Rough figures, taken from calculations and perturbed at random

Calculations on v_Si-mediated As_Si diffusion in 3C-carborundum (q=+1) with approximate r²SCAN (remark: In r2SCAN the search met a form with two or more host atoms on other elements' sites, 2.7 eV under the path's top; The program warned of excitonic_instability at the lowest form or on the highest hop, so an electronic state may not be the lowest; At the highest saddle the closed shell isn't the lowest electronic state; If the spin changes on the way, to 2 unpaired electrons, the barrier in r2SCAN could be as low as 5.59 eV; If the spin changes on the way, to 2 unpaired electrons, the barrier in HSE06 could be as low as 6.25 eV) yield a 3D migration energy barrier E_m of 6.45 eV.

With approximate r²SCAN, we obtain for interstitial Ta diffusion in corundum aluminium oxide (q=+5) (remark: 1 of the search's elastic bands or relaxations gave no result, which could hide a lower path; In r2SCAN a form with the displaced host atom further from the guest, or the host further rearranged, lies up to 0.3 eV below the lowest compact form) a migration energy along [0 0 1] of 5.04 eV.

With approximate r²SCAN, we obtain for v_O-mediated S_O diffusion in polar orthorhombic hafnium dioxide (q=+2) a migration energy along [0 0 1] of 2.23 eV.

With approximate r²SCAN, we obtain for C migration by the vacancy mechanism in HfSiO4 (I41/amd) (zircon-type, on O's site, paired with a vacancy of O, charge 0) (remark: In r2SCAN a form with the empty site further from the guest, or the host further rearranged, lies up to 0.8 eV below the lowest compact form) a migration energy along [1 0 0] of 1.77 eV.

Calculations on interstitial Cl diffusion in tetragonal strontium titanium oxide (q=-1) with approximate r²SCAN yield a 3D migration energy barrier E_m of 1.19 eV.

Calculations on interstitial La diffusion in tetragonal stannous oxide (q=+3) with approximate r²SCAN (remark: In r2SCAN a form with the displaced host atom further from the guest, or the host further rearranged, lies up to 0.3 eV below the lowest compact form) yield a migration energy in the (0 0 1) plane of 1.41 eV.

With approximate r²SCAN, we obtain for v_P-mediated As_P diffusion in zinc blende gallium(III) phosphide (q=-1) a 3D migration energy barrier E_m of 2.56 eV.